Rough figures, taken from calculations and perturbed at random.

The short answer is that the approximate r2SCAN+rVV10 with HSE06 band edges conduction band offset (top layer relative to the bottom layer) for 1L-WS2/1L-PbI2 is 0.70 eV.
With exchange and correlation described by approximate r2SCAN (VASP, unrelaxed, k points: 4), the E_seg (bulk → site) for sample 6 of the Si/amorphous Ti0.50Si0.50 junction with Si replaced by Al at site 1 of the film (neighbour shell of 2 Ti and 4 Si) is -1.10 eV.
Approximate HSE06 bulk-to-interface segregation energy ΔE_seg (Si0.75Ge0.25 bulk reference) for a substitutional Se impurity (Ge or Si site) at the Si0.75Ge0.25-on-Si(001) interface (areal density 1.69 × 10¹⁴ cm⁻²) (remark: the alloy is an ordered stand-in): about 0.02 eV.
Applied to 1L-GeH/1L-Mo0.75W0.25Te2, approximate r2SCAN+rVV10 with HSE06 band edges gives the conduction band offset (top layer relative to the bottom layer) as about 0.9 eV.
In the approximate r2SCAN with HSE06 band edges description of the Ru2Si/N-terminated diamond(110) interface (remark: this method failed its lab check), the electron Schottky barrier is 2.2 eV.
For the O–P complex (O_{i}–P_{Si}) in alpha-quartz silicon(IV) oxide (P3_221, No. 154), we find the approximate PBE0 (0/−1) charge transition level above the VBM to be about 3.8 eV.
What does approximate r²SCAN give for the highest TS energy among impurity hops of F migration by the vacancy mechanism in ZrSiO4 (I41/amd, zircon-type, on O's site, paired with a vacancy of O, charge +3) (remark: The r2SCAN search in 324 sites also met a path whose top is at only about 2.3 eV)? about 3.80 eV.
Note that the approximate HSE06 E_bind (positive means attraction) for neutral pair from neutral constituents for Mg on Hf's site next to Ti on Hf's site in HfZrO4 (Pc, an ordered alloy) (remark: the host may rearrange around Mg_Hf(0)) is 0.00 eV.
The approximate r2SCAN+rVV10 with HSE06 band edges data give the conduction band offset (top layer relative to the bottom layer) for 1L-PtSeS/1L-PdS2 as about -0.65 eV.
In this work, the Arrhenius activation energy for diffusion for diffusion of Ir-site Ga via Ir vacancies in cubic iridium (Fm-3m, No. 225, fcc) at the approximate r²SCAN level is 3.82 eV.
The approximate HSE06 prediction for the metastable (−1/−2) charge transition level below the CBM of the O–Y complex (O_{i}–Y_{La}) in hexagonal lanthanum sesquioxide is 3.67 eV.
Result for the vacancy–P complex (V_{O}–P_{Si}) in zircon-type ZrSiO4, approximate HSE06 level, (0/−1) charge transition level above the VBM: 5.8 eV.
What does approximate r²SCAN give for the upper-bound estimate of the three-dimensional migration energy barrier of diffusion of La-site In via La vacancies in trigonal lanthanum sesquioxide (P-3m1, No. 164, hexagonal, charge state -3)? 1.86 eV.
With approximate HSE06, the migration barrier height along [0 0 1] for interstitial Co diffusion in orthorhombic disilicon dinitride oxide (Cmc2_1, No. 36, orthorhombic, charge state +1, unpaired electrons: 2) is 0.4 eV.
Method: approximate r2SCAN+rVV10 with HSE06 band edges; property: conduction band offset (top layer relative to the bottom layer); structure: 1L-BN/1L-WSi2N4; value: about 1.6 eV.
The segregation energy per defect that approximate r²SCAN assigns to a Σ11(332) grain boundary in Rh, second form, with S in hole 1, in a 2-fold cell is about -2.67 eV.
The highest TS energy among impurity hops for diffusion of O-site Cl via O vacancies in tetragonal hafnium(IV) silicate (I4_1/amd, No. 141, zircon-type, charge state +1) (remark: At the highest saddle the closed shell isn't the lowest electronic state), according to approximate r²SCAN, is 3.66 eV.
